README: all listed values are machine-learned estimates of what the stated method would give and should not be cited as calculations or measurements. Some random noise has been added.

The surrogate HSE functional places the association energy for neutral pair from neutral constituents (positive = bound) for a nearest-neighbor Clᵢ–Coᵢ pair in alpha-gallium nitride at 2.7 eV.
In the case of Ga at a site normally held by Ge at the interface between Ru (hcp) and Ge (111) (remark: an idealized interface), the interfacial segregation energy from surrogate r²SCAN is -0.3 eV.
The surrogate HSE data give the association energy (neutral defects, positive means attraction) for the vacancy-S pair (v$_{Ge}$–S$_{Si}$) in zincblende Si$_{0.5}$Ge$_{0.5}$ (alloy in an ordered configuration) as 2.36 eV.
Estimated work of separation (relaxed separated slabs minus the joined interface, per unit area, with the impurity on its preferred side) for Ru (0001) on TaB (111) with 1.1e15 Cr atoms per square centimetre between them (remark: not checked against measurements) (surrogate r²SCAN): about 4.86 J/m2.
Next is B on Ge's site next to Zr on Ge's site in diamond-cubic Ge (Fd-3m), where surrogate HSE puts the binding energy for neutral defects (positive if bound) at 0.8 eV.
In surrogate r²SCAN, the interfacial segregation energy (energy at the preferred interface site, taking the semiconductor interior as zero) associated with the Ni interstitial at the buried interface of Y (hcp)-covered Si (110) (remark: an idealized interface) is -1.6 eV.
With surrogate HSE, the binding energy (neutral pair from neutral constituents, > 0 is attractive) for Cu at an interstitial site neighboring N at an interstitial site in diamond cubic Si is 1.49 eV.
For a substitutional C atom where NiGe meets Ge (001) (remark: an idealized interface), we find the surrogate r²SCAN segregation energy to be -0.8 eV.
Result for one Se atom in place of a host Si atom at the Ni$_{3}$Ge (Cu3Au type)/SiGe (001) interface (remark: an idealized interface), surrogate r²SCAN level, segregation energy per dopant atom: -1.98 eV.
We consider an added Li atom on top of the layer adjacent to a vacant W site in single-layer WS$_{2}$, for which the surrogate HSE neutral-pair binding energy is 2.7 eV.
Surrogate HSE binding energy (positive if they attract) (between neutral defects) for the palladium–barium complex (Pd<sub>i</sub>–Ba<sub>B</sub>) in h-boron nitride (P6<sub>3</sub>/mmc): about 5.1 eV.
According to surrogate HSE, the binding energy (positive if they attract) (between neutral defects) for the Sb-B pair (Sb_O–B_i) in rutile (titania) equals about -0.49 eV.
Applied to the dopant-decorated vacancy BV in diamond-cubic Ge (Fd-3m, cubic) after capturing an extra C atom between lattice sites (remark: all defects neutral), surrogate HSE gives the incremental interstitial binding energy as 4.8 eV.
In the case of substitutional F next to substitutional Mn (F_Si–Mn_Si) in diamond cubic Si, the binding energy (positive if they attract) (between neutral defects) from surrogate HSE is about 2.1 eV.
